Task: estimate the ML-DD-RSH-CAM result for a F substitutional on Se (F$_{Se}$) in BiRuSe (bismuth ruthenium selenide) (P2$_{1}$/c) (remark: further charges may be stable).
Answer: (1+/0) donor level above the valence band 0.41 eV

Q: What does ML-DD-RSH-CAM give for a Cl vacancy (V$_{Cl}$) in RbZn$_{2}$BO$_{3}$Cl$_{2}$ (R32) (remark: further charges may be stable)?
A: The (1+/0) donor level above the valence band is 6.38 eV.

Q: What does ML-DD-RSH-CAM give for an Al substitutional on Ge (Al$_{Ge}$) in GeSe$_{2}$O$_{6}$ (Pa-3) (remark: further charges may be stable)?
A: The (1+/0) donor level above the valence band is 1.19 eV.

Q: What does ML-DD-RSH-CAM give for a K substitutional on Tl (K$_{Tl}$) in CsTlV$_{2}$O$_{6}$ (cesium thallium vanadium oxide) (C2/c) (remark: further charges may be stable)?
A: The (1+/0) donor level above the valence band is 1.28 eV.

Q: What does ML-DD-RSH-CAM give for Sb on Se's site in CsAs2Se3 (Pnma) (remark: further charges may be stable)?
A: The (1+/0) donor level above the valence band is 0.89 eV.

Task: estimate the ML-HSE06 result for an In antisite on the Mo site (In$_{Mo}$) in HInMo$_{3}$O$_{8}$ (P3m1) (remark: further charges may be stable).
Answer: (1+/0) donor level above the valence band 1.14 eV

Q: What does ML-r²SCAN with HSE06 band edges give for a Fe substitutional on Zn (Fe$_{Zn}$) in ZnYPO (R-3m) (remark: further charges may be stable)?
A: The (1+/0) donor level above the valence band is 0.38 eV.

Task: estimate the ML-r²SCAN+rVV10 with HSE06 band edges result for a Te vacancy (V$_{Te}$) in CaLaAgTe$_{3}$ (calcium lanthanum silver telluride) (P2$_{1}$/m) (remark: further charges may be stable).
Answer: (1+/0) donor level above the valence band 0.61 eV

Q: What does ML-HSE06 give for the H interstitial (H$_{i}$) in KS$_{2}$O$_{3}$ (Cc) (remark: further charges may be stable)?
A: The (1+/0) donor level above the valence band is 2.45 eV.

Q: What does ML-r²SCAN with HSE06 band edges give for a C substitutional on O (C$_{O}$) in SrSO$_{4}$ (Pnma) (remark: further charges may be stable)?
A: The (1+/0) donor level above the valence band is 3.32 eV.

Q: What does ML-r²SCAN+rVV10 with HSE06 band edges give for N on Se's site in BaSe2 (C2/c) (remark: further charges may be stable)?
A: The (1+/0) donor level above the valence band is 0.60 eV.

Q: What does ML-HSE06 give for a Sm substitutional on Ca (Sm$_{Ca}$) in CaZrV$_{2}$O$_{8}$ (calcium zirconium vanadium oxide) (I-4m2) (remark: further charges may be stable; 4f levels left out)?
A: The (1+/0) donor level above the valence band is 3.48 eV.